# Values estimated by a neural network for possibly hypothetical materials (not first-principles results)

ML-r2SCAN with HSE06's shift run on a-Hf0.84Si0.14La0.02Ox (remark: a learned potential made the glass; this method failed a lab check) finished: predicted band gap energy by the Tauc method = 5.61 eV
ML-r2SCAN with HSE06 band edges run on Cd3BeS4 (space group P-43m), F on S's site, in the growth that favours it most (remark: further charges may be stable) finished: defect formation energy E^f for a mid-gap Fermi level = 1.23 eV
ML-DFT (r2SCAN) run on Hf2GeO6 (space group Pbcn) finished: r2SCAN-calculated ε_inf = 4.40
ML-r2SCAN+rVV10 with HSE06 band edges run on orthorhombic CaSc2O4 (001)/tetragonal CaZnF4 (112) heterojunction finished: VBO (CaSc2O4 relative to CaZnF4) = 2.85 eV
ML-DFT (r2SCAN) run on amorphous silicon aluminum oxynitride (Si0.57Al0.43O1.233N0.368) (remark: a learned potential made the glass) finished: formation energy = -2.50 eV atom⁻¹
ML-hybrid DFT (HSE06) run on WZnO4 (space group P2/c), Dy_Zn defect (remark: further charges may be stable; 4f levels left out) finished: E(0/−) - E_VBM = 4.38 eV
ML-hybrid DFT (HSE06) run on Pt2RbTe3 (space group P-3m1) finished: predicted bandgap energy = 1.04 eV
ML-r2SCAN+rVV10 with HSE06 band edges run on ML BiOCl in contact with Pd (111) (remark: this method failed a lab check) finished: Schottky barrier height for electrons = 0.07 eV